Surrogate-model predictions

With ML-predicted r²SCAN+rVV10, we obtain for Os(10-11) [P6<sub>3</sub>/mmc]/K<sub>2</sub>Te(111) [Fm-3m] (remark: this method failed a lab check: work of separation) an ideal work of separation (W<sub>sep</sub>) of 1.02 J/m².

With ML-predicted r²SCAN+rVV10, we obtain for Pnnm Zr2Se(100) on I41md NbAs(103) an ideal work of separation (W<sub>sep</sub>) of 2.07 J/m².

Calculations on YSi<sub>2</sub>(001) [I4<sub>1</sub>/amd]/Zn<sub>2</sub>SnO<sub>4</sub>(001) [Imma] [spinel (100)] with ML-predicted r²SCAN+rVV10 (remark: this method failed a lab check: work of separation) yield an ideal work of separation (W<sub>sep</sub>) of 1.84 J/m².

With ML-predicted r²SCAN+rVV10, we obtain for Ni<sub>2</sub>In<sub>3</sub>(01-11) [P-3m1]/BaSrTi<sub>2</sub>O<sub>6</sub>(110) [I4mm] [perovskite (100)] (remark: this method failed a lab check: work of separation) an ideal work of separation (W<sub>sep</sub>) of 1.03 J/m².

Calculations on Cd(0001) [P6<sub>3</sub>/mmc]/Nb<sub>3</sub>B<sub>2</sub>(110) [P4/mbm] with ML-predicted r²SCAN+rVV10 yield an ideal work of separation (W<sub>sep</sub>) of 2.46 J/m².

Calculations on Cr(110) bonded to LaPO<sub>4</sub>(010) with ML-predicted r²SCAN+rVV10 (remark: this method failed a lab check: a work of adhesion's change between two substrates) yield a separation work of 0.84 J/m².

With ML-predicted r²SCAN+rVV10, we obtain for Fm-3m RbH(110) on Pmc21 InGaN2(100) [wurtzite (11-20)] an ideal work of separation (W<sub>sep</sub>) of 1.2 J/m².

Calculations on Rh(001) bonded to MgO(001) with ML-predicted r²SCAN+rVV10 (remark: this method failed a lab check: a work of adhesion's change between two substrates) yield a separation work of 1.18 J/m².

With ML-predicted r²SCAN+rVV10, we obtain for Pd(111) bonded to ZnAl<sub>2</sub>O<sub>4</sub>(001) (remark: this method failed a lab check: a work of adhesion's change between two substrates) a separation work of 1.14 J/m².

With ML-predicted r²SCAN+rVV10, we obtain for TiSb<sub>2</sub>(101) [I4/mcm]/Xe(100) [Fm-3m] (remark: this method failed a lab check: work of separation) an ideal work of separation (W<sub>sep</sub>) of 0.18 J/m².

With ML-predicted r²SCAN+rVV10, we obtain for Al(001) bonded to TaC(001) (remark: this method has passed no lab check, and failed one on pairs that react) a separation work of 1.73 J/m².

With ML-predicted r²SCAN+rVV10, we obtain for Fd-3m MgCu2(111) on P4/nmm LaCuOSe(101) (remark: this method failed a lab check: work of separation) an ideal work of separation (W<sub>sep</sub>) of 1.38 J/m².

Calculations on CoSi(100) [P2<sub>1</sub>3]/NbO(100) [Pm-3m] with ML-predicted r²SCAN+rVV10 yield an ideal work of separation (W<sub>sep</sub>) of 4.34 J/m².

With ML-predicted r²SCAN+rVV10, we obtain for Pmmn CuTe(001) on I-42d MgGeP2(001) (remark: this method failed a lab check: work of separation) an ideal work of separation (W<sub>sep</sub>) of 0.3 J/m².

Calculations on TmTl(111) [Pm-3m]/Nb(100) [Im-3m] with ML-predicted r²SCAN+rVV10 yield an ideal work of separation (W<sub>sep</sub>) of 2.72 J/m².

Calculations on Pm-3m TiIr3(110) on F-43m ErAuSn(110) with ML-predicted r²SCAN+rVV10 (remark: this method failed a lab check: work of separation) yield an ideal work of separation (W<sub>sep</sub>) of 3.79 J/m².

With ML-predicted r²SCAN+rVV10, we obtain for LiPd(10-10) [P-6m2]/SrZn<sub>2</sub>P<sub>2</sub>(0001) [P-3m1] (remark: this method failed a lab check: work of separation) an ideal work of separation (W<sub>sep</sub>) of 2.06 J/m².

With ML-predicted r²SCAN+rVV10, we obtain for Tl(0001) bonded to Zr-ended SrZrO<sub>3</sub>(101) (remark: this method failed a lab check: a work of adhesion's change between two substrates) a separation work of 0.62 J/m².

Calculations on Fe<sub>3</sub>Al(110) [Fm-3m]/WSi<sub>2</sub>(110) [I4/mmm] with ML-predicted r²SCAN+rVV10 yield an ideal work of separation (W<sub>sep</sub>) of 4.31 J/m².

With ML-predicted r²SCAN+rVV10, we obtain for Pm-3m TbZn(100) on Pm-3m TbMg(110) an ideal work of separation (W<sub>sep</sub>) of 1.73 J/m².

Calculations on Ru<sub>5</sub>Si<sub>3</sub>(110) [Pbam]/ZnGeAs<sub>2</sub>(110) [I-42d] with ML-predicted r²SCAN+rVV10 (remark: this method failed a lab check: work of separation) yield an ideal work of separation (W<sub>sep</sub>) of 2.61 J/m².

Calculations on CoSi<sub>2</sub>(110) [Fm-3m]/AuZn(110) [Pm-3m] with ML-predicted r²SCAN+rVV10 yield an ideal work of separation (W<sub>sep</sub>) of 2.57 J/m².

With ML-predicted r²SCAN+rVV10, we obtain for NiAl(110) bonded to Pd<sub>2</sub>Si(11−21) (remark: this method has passed no lab check, and failed one on pairs that react) a separation work of 3.12 J/m².

With ML-predicted r²SCAN+rVV10, we obtain for TiN(100) [Fm-3m]/NbPd<sub>3</sub>(001) [I4/mmm] an ideal work of separation (W<sub>sep</sub>) of 2.7 J/m².

With ML-predicted r²SCAN+rVV10, we obtain for RuAl(110) on SrO-ended SrTiO3(001) (cubic perovskite structure) (remark: this method failed a lab check: a work of adhesion's change between two substrates) a separation work of 0.85 J/m².

With ML-predicted r²SCAN+rVV10, we obtain for ZnS(110) [F-43m]/Li<sub>2</sub>AgSb(110) [F-43m] an ideal work of separation (W<sub>sep</sub>) of 0.62 J/m².

Calculations on Mo<sub>3</sub>Ga(100) [Pm-3n]/PbSe(100) [Fm-3m] with ML-predicted r²SCAN+rVV10 (remark: this method failed a lab check: work of separation) yield an ideal work of separation (W<sub>sep</sub>) of 2.02 J/m².

Calculations on TbMg(100) [Pm-3m]/BeO(10-10) [P6<sub>3</sub>mc] with ML-predicted r²SCAN+rVV10 (remark: this method failed a lab check: work of separation) yield an ideal work of separation (W<sub>sep</sub>) of 1.41 J/m².

With ML-predicted r²SCAN+rVV10, we obtain for Y<sub>3</sub>Ge<sub>4</sub>(001) [Cmcm]/Ca<sub>3</sub>WO<sub>6</sub>(10-1) [P2<sub>1</sub>/c] (remark: this method failed a lab check: work of separation) an ideal work of separation (W<sub>sep</sub>) of 1.51 J/m².

With ML-predicted r²SCAN+rVV10, we obtain for Fm-3m BaO(100) on Fm-3m RbF(100) an ideal work of separation (W<sub>sep</sub>) of 0.7 J/m².

Calculations on Pm-3m LaZn(110) on R-3m CaCN2(01-12) with ML-predicted r²SCAN+rVV10 (remark: this method failed a lab check: work of separation) yield an ideal work of separation (W<sub>sep</sub>) of 1.14 J/m².

Calculations on AlTi<sub>4</sub>N<sub>3</sub>(0001) [P6<sub>3</sub>/mmc]/W(111) [Pm-3n] with ML-predicted r²SCAN+rVV10 yield an ideal work of separation (W<sub>sep</sub>) of 4.99 J/m².